Nb2Sr5O10(150) surface (C2221) by ML-r2SCAN => valence band maximum below the vacuum level 4.39 eV
BAs(10-10) surface (P63mc) by ML-r2SCAN => valence band maximum below the vacuum level 4.88 eV
MoK2O4(010) surface (Pnma) by ML-r2SCAN => valence band maximum below the vacuum level 6.64 eV
CoOsSiP7(100) surface (P21) by ML-r2SCAN => valence band maximum below the vacuum level 5.37 eV
Sr2GeS4(10-1) surface (P21/m) by ML-r2SCAN+rVV10 => valence band maximum below the vacuum level 4.69 eV
BeMgPd2O6 (P-31m), (0001) surface by ML-r2SCAN => valence band maximum below the vacuum level 7.49 eV
GaN(10-10) surface (P63mc) by ML-r2SCAN+rVV10 => valence band maximum below the vacuum level 5.85 eV
Ac2BaO4(10-14) surface (R-3m) by ML-r2SCAN+rVV10 => valence band maximum below the vacuum level 3.98 eV
TbHS(11-22) surface (P-6m2) by ML-r2SCAN+rVV10 (remark: 4f levels left out) => valence band maximum below the vacuum level 5.00 eV
fersmite (Nb2CaO6), (010) slab by ML-r2SCAN => valence band maximum below the vacuum level 7.75 eV
Sn2GaBr5(001) surface (I4/mcm) by ML-r2SCAN+rVV10 => valence band maximum below the vacuum level 6.26 eV
Dy3Lu9O16 (P-1), (11-2) surface by ML-r2SCAN+U+rVV10 (remark: 4f levels left out) => valence band maximum below the vacuum level 3.01 eV